Calculated results with some random noise added

Formula  Space group  System  Method  Remark  Result
diamond cubic Si  -  N_Si-C_i complex  approximate HSE06  -  binding energy (positive if they attract) (N_Si(-1) + C_i(0) → N_Si–C_i(-1)) 2.69 eV
2H-MoS2  -  O_S-Ti_Mo complex  approximate HSE06  -  transition level above valence band (0/-1) 0.48 eV
cubic GaAs  -  In_Ga-Va_Ga complex  approximate HSE06  In_Ga–v_Ga can rearrange into a lower defect; v_Ga can rearrange into a lower defect  binding energy (positive if they attract) (In_Ga(0) + v_Ga(0) → In_Ga–v_Ga(0)) 0.05 eV
hexagonal La2O3  P-3m1  vacancy of O next to a vacancy of O  approximate HSE06  -  transition level above valence band (+2/+1) 3.62 eV
wurtzite GaN  P63mc  migration of the Ca_Ga–Va_Ga pair, 4- charge state  approximate r2SCAN  The guest and the vacancy have formal charges of one sign, so they may repel, and be kept together only by the definition  migration barrier (within the (0 0 1) plane) 2.61 eV
zinc-blende ZnS  F-43m  Ni_i migration, 1+ charge state, unpaired electrons: 1  approximate r2SCAN  The lowest form's or the saddle's largest moves, in the smaller cell and then in HSE06, add up to over 0.8 Å, so HSE06's value is less sure  migration barrier (in all three dimensions) 0.01 eV
sinoite (Si2N2O)  -  B_Si-H_i complex  approximate HSE06  -  binding energy (positive if they attract) (B_Si(-1) + H_i(+1) → B_Si–H_i(0)) 1.76 eV
zircon-type ZrSiO4  -  Y_Zr-H_i complex  approximate HSE06  -  binding energy (positive if they attract) (Y_Zr(-1) + H_i(-1) → Y_Zr–H_i(-2)) 0.06 eV
beta-Si3N4  P63/m  P on Si's site next to a vacancy of Si  approximate HSE06  the host may rearrange around P_Si–v_Si(+1); P_Si–v_Si can rearrange into a lower defect; v_Si can rearrange into a lower defect  binding energy (positive if they attract) (Fermi level at the valence band's top) 0.71 eV
tetragonal rutile SnO2  -  N_O-Zn_Sn complex  approximate HSE06  -  transition level below conduction band (+2/0) 0.28 eV
Al2O3  C2/m  Hf migration by the vacancy mechanism, θ-phase, on Al's site, paired with a vacancy of Al, charge -2  approximate r2SCAN  -  migration barrier (along [0 1 0]) 2.79 eV
hexagonal BN  P63/mmc  Mo_i migration, 2+ charge state, unpaired electrons: 2  approximate r2SCAN  -  migration barrier (within the (0 0 1) plane) 1.74 eV